Crystal  Symmetry  Case  Method  Remark  Result
monoclinic ZnP$_2$  C2/c  -  ML-r²SCAN  -  formation energy -0.29 eV atom⁻¹
rhombohedral CuInSn$_2$  R3m  V$_\text{Cu}^{0}$ center, Cu-rich  ML-r²SCAN  -  ΔE$_f$ 0.22 eV
rhombohedral LiGaS$_2$ (01$\bar{1}$2) surface  R3  -  ML-r2SCAN+rVV10  -  valence band maximum below the vacuum level 6.35 eV
TaPd$_2$/indium phosphide (001) interface  -  -  ML-r2SCAN with HSE06 band edges  this method failed a lab check  electron Schottky barrier 0.39 eV
cubic Bi$_2$HgS$_4$  Fd$\bar{3}$m  -  ML-r2SCAN+rVV10  -  average electron effective mass 0.151 m₀
Au host with Cr solute at T = 600 K  -  -  ML-r²SCAN  -  Gibbs energy of GB segregation -0.10 eV
monoclinic RaMo$_3$W$_3$Se$_7$O$_6$  Cm  N$_\text{O}$ center  ML-r2SCAN+rVV10 with HSE06 band edges  further charges may be stable  acceptor ionization energy (0/-) 0.23 eV
rhombohedral NaTmTe$_2$ (0001) surface  R$\bar{3}$m  from the bulk band edges  ML-r2SCAN+rVV10  4f levels left out  valence band maximum below the vacuum level 3.01 eV
amorphous Ga$_{0.84}$Y$_{0.09}$Ti$_{0.07}$O$_{0.784}$N$_{0.501}$  -  -  ML-r²SCAN  a learned potential made the glass  energy of formation (E$_{form}$) -1.78 eV atom⁻¹
monoclinic Lu$_2$Ti$_4$O$_{11}$  C2/c  Co$_\text{Ti}$ center  ML-HSE  further charges may be stable  acceptor ionization energy (0/-) 1.41 eV
monoclinic LaNb$_4$BiO$_{12}$  C2/m  -  ML-r²SCAN  -  estimated band gap 0.00 eV
In0.625Ga0.375As/Al0.125Ga0.875As0.1875Sb0.8125 on In0.375Al0.625As(001)  -  -  ML-HSE06 + SOC  this method failed a lab check  band offset CBM(Al$_{0.125}$Ga$_{0.875}$As$_{0.1875}$Sb$_{0.8125}$) − CBM(In$_{0.625}$Ga$_{0.375}$As) 0.88 eV
tetragonal FeNi$_6$Ag  P4/mmm  -  ML-r²SCAN  -  plasma energy 6.02 eV
rhombohedral ZnGaAsS  R3m  Li$_\text{Zn}$ center, defect formation energy minimized over growth conditions  ML-r2SCAN with HSE06 band edges  further charges may be stable  formation energy with the Fermi level at midgap -0.12 eV
Rb2LiVSe4  P4/mmm  -  ML-r2SCAN+rVV10  -  estimated band gap 1.07 eV
KIn2GaTh3Te3  Immm  (001) surface  ML-r2SCAN+rVV10  -  surface energy per unit area 0.34 J m⁻²